{"compound": "amorphous Ta64Y31Fe5 oxide", "method": "ML-r2SCAN", "remark": "a learned potential made the glass", "zero-frequency dielectric constant": 18.8}
{"compound": "amorphous Ge23Sb20Te53As4", "method": "ML-r2SCAN", "remark": "a learned potential made the glass", "zero-frequency dielectric constant": 37.6}
{"compound": "a-Si–Mg–Hf–O (17.2 at.% Si, 9.9 at.% Mg, 9.5 at.% Hf and 63.4 at.% O)", "method": "ML-r2SCAN", "remark": "a learned potential made the glass", "zero-frequency dielectric constant": 8.7}
{"compound": "a-Zn–Al–W–O (36 at.% Zn, 5.4 at.% Al, 3.6 at.% W and 55 at.% O)", "method": "ML-r2SCAN", "remark": "a learned potential made the glass", "zero-frequency dielectric constant": 13.0}
{"compound": "amorphous Co76Al24 oxide", "method": "ML-r2SCAN", "remark": "a learned potential made the glass", "zero-frequency dielectric constant": 12.1}
{"compound": "a-SnSe (atomic ratio Sn:Se = 33:67)", "method": "ML-r2SCAN", "remark": "a learned potential made the glass", "zero-frequency dielectric constant": 18.0}
{"compound": "a-Zn–Sn–In–O (16.6 at.% Zn, 14.2 at.% Sn, 9.7 at.% In and 59.5 at.% O)", "method": "ML-r2SCAN", "remark": "a learned potential made the glass", "zero-frequency dielectric constant": 15.1}
{"compound": "a-Si–B–O–N (23.6 at.% Si, 12.7 at.% B, 58.6 at.% O and 5.1 at.% N)", "method": "ML-r2SCAN", "remark": "a learned potential made the glass", "zero-frequency dielectric constant": 3.84}